Estimated by a model fitted to DFT

ML-predicted r2SCAN+rVV10 gives ZrTe₃(001) (P2₁/m) covered by Sr(101̄1) (P6₃/mmc) a work of separation W_sep of 1.67 J/m^2.
ML-predicted r2SCAN+rVV10 predicts that Fm-3m Ag(111) on R-3c CaCO3(0001) (remark: this method failed a lab check: work of separation) has a work of separation W_sep of 0.47 J/m^2.
ML-predicted r2SCAN+rVV10 gives CdO(100) (Fm3̄m) covered by PbSe(100) (Fm3̄m) a work of separation W_sep of 0.75 J/m^2.
ML-predicted r2SCAN+rVV10 predicts that ScAlN₂(100) (Pmc2₁) [wurtzite (11-20)] covered by GdNbO₄(110) (C2/c) has a work of separation W_sep of 1.63 J/m^2.
ML-predicted r2SCAN+rVV10 gives VTc(110) (Pm3̄m) covered by Ir(111) (Fm3̄m) a work of separation W_sep of 5.93 J/m^2.
ML-predicted r2SCAN+rVV10 predicts that V₂C(110) (Pbcn) covered by Nb₃Sn(100) (Pm3̄n) has a work of separation W_sep of 4.33 J/m^2.
ML-predicted r2SCAN+rVV10 predicts that Li₂Te(110) (Fm3̄m) covered by KO(110) (Cmce) has a work of separation W_sep of 0.93 J/m^2.
ML-predicted r2SCAN+rVV10 predicts that ZnSb(100) (Pbca) covered by YAg(100) (Pm3̄m) (remark: this method failed a lab check: work of separation) has a work of separation W_sep of 2.24 J/m^2.
ML-predicted r2SCAN+rVV10 gives Ta₃AlC₂(0001) (P6₃/mmc) covered by CrO₂(101) (P4₂/mnm) a work of separation W_sep of 4.11 J/m^2.
ML-predicted r2SCAN+rVV10 predicts that MgB₂(101̄1) (P6/mmm) covered by TaRu(101) (P4/mmm) has a work of separation W_sep of 4.43 J/m^2.
ML-predicted r2SCAN+rVV10 predicts that SrHg(100) (Pm3̄m) covered by TiB₂(0001) (P6/mmm) has a work of separation W_sep of 2.75 J/m^2.
ML-predicted r2SCAN+rVV10 gives YSi₂(001) (I4₁/amd) covered by Pd₂₀Te₇(011̄2) (R3̄) a work of separation W_sep of 2.99 J/m^2.
ML-predicted r2SCAN+rVV10 gives Pt(111) (Fm3̄m) covered by Ti₃InN(111) (Pm3̄m) a work of separation W_sep of 5.38 J/m^2.
ML-predicted r2SCAN+rVV10 predicts that Nb₃Ge(111) (Pm3̄n) covered by Ti₅Si₃(0001) (P6₃/mcm) has a work of separation W_sep of 4.46 J/m^2.
ML-predicted r2SCAN+rVV10 gives Ca₄Sb₂O(001) (I4/mmm) covered by TiC(100) (Fm3̄m) (remark: this method failed a lab check: work of separation) a work of separation W_sep of 0.69 J/m^2.
ML-predicted r2SCAN+rVV10 predicts that BaSnO₃(100) (Pm3̄m) covered by CuMnAs(001) (P4/nmm) (remark: this method failed a lab check: work of separation) has a work of separation W_sep of 2 J/m^2.